Estimates from a network trained on simulations for real and hypothetical materials (not calculations).

Q: What does ML-DFT-r2SCAN give for Ca3CrN4 (Pnma)?
A: The hole mass is 2.12 m_e.

Task: estimate the ML-r²SCAN+rVV10 result for orthorhombic SrY2Te4 (Cmcm).
Answer: hole mass 0.60 m_e

Q: What does ML-r²SCAN+rVV10 give for tetragonal FrAgSrBr4 (P42/nmc)?
A: The hole mass is 1.46 m_e.

Task: estimate the ML-DFT-r2SCAN result for HfZr7Cu18Te11S14 (P-1).
Answer: hole mass 0.79 m_e

Task: estimate the ML-r²SCAN+U result for rhombohedral Co2Fe3Hf(VO4)6 (R3).
Answer: hole mass 16.4 m_e

Q: What does ML-r²SCAN+rVV10 give for triclinic C15H18INO (P-1)?
A: The hole mass is 8.8 m_e.

Task: estimate the ML-r²SCAN+rVV10 result for trigonal CaBrI (P3m1).
Answer: hole mass 1.30 m_e

Q: What does ML-r²SCAN+rVV10 give for monoclinic CuSi2P3 (Cc)?
A: The hole mass is 0.44 m_e.

Task: estimate the ML-r²SCAN+rVV10 result for triclinic TcH3C2O2Cl2 (P-1).
Answer: hole mass 13.3 m_e

Q: What does ML-r²SCAN+rVV10 give for monoclinic RbTl(CO3)2 (C2/c)?
A: The hole mass is 4.1 m_e.

Task: estimate the ML-r²SCAN+rVV10 result for orthorhombic Ca11AlSb9 (Iba2).
Answer: hole mass 0.48 m_e

Task: estimate the ML-DFT-r2SCAN result for trigonal CaLi2S2 (P-3m1).
Answer: hole mass 0.97 m_e

Q: What does ML-r²SCAN+rVV10 give for monoclinic La2Al2TeS2N2 (P2/m)?
A: The hole mass is 0.58 m_e.

Task: estimate the ML-r²SCAN+rVV10 result for Ca3B2Cl8 (C2/m).
Answer: hole mass 9.5 m_e

Q: What does ML-r²SCAN+rVV10 give for trigonal Li2ZrBr6 (P-31m)?
A: The hole mass is 1.49 m_e.

Q: What does ML-DFT-r2SCAN give for magnetoplumbite-type lead hexaaluminate?
A: The hole mass is 2.81 m_e.

Task: estimate the ML-r²SCAN+rVV10 result for monoclinic C11H15BrF2O2 (P21/m).
Answer: hole mass 9.6 m_e

Q: What does ML-r²SCAN+rVV10 give for B28H30Li4O4 (P-1)?
A: The hole mass is 17.0 m_e.

Task: estimate the ML-DFT-r2SCAN result for Ac2Se3 (Pnma).
Answer: hole mass 0.92 m_e

Q: What does ML-DFT-r2SCAN give for triclinic Rb4Ni4I3ClO24 (P-1)?
A: The hole mass is 22.9 m_e.

Q: What does ML-DFT-r2SCAN give for tetragonal NaBa2ReO6 (I4/m)?
A: The hole mass is 3.7 m_e.

Q: What does ML-r²SCAN, without spin-orbit coupling, averaged at 300 K, over all directions give for orthorhombic CsAg2As2PdCl13 (Pnnm)?
A: The mean hole mass is 2.60 mₑ.

Q: What does ML-DFT-r2SCAN give for rhombohedral BiMgO3 (R-3)?
A: The hole mass is 1.87 m_e.

Q: What does ML-r²SCAN+rVV10 give for tetragonal Cs2HfNb2Se12 (I41/a)?
A: The hole mass is 3.4 m_e.